{"compound": "MgVPtAg", "space_group": "F-43m", "system": "neutral Pt vacancy defect (Va(Pt)), under platinum-rich conditions", "method": "ML-r²SCAN", "formation energy [eV]": 2.71}
{"compound": "Hf9Ti9B2N16", "space_group": "Imm2", "system": "neutral N vacancy, N-rich", "method": "ML-r²SCAN", "formation energy [eV]": 2.33}
{"compound": "Ag3Zn13", "space_group": "Amm2", "system": "neutral Zn vacancy defect (VZn), under zinc-rich conditions", "method": "ML-r²SCAN", "formation energy [eV]": 0.08}
{"compound": "Ca8Co8O23", "space_group": "I4mm", "system": "neutral Ca vacancy defect (VCa), under calcium-rich conditions", "method": "ML-r2SCAN+U", "formation energy [eV]": 8.87}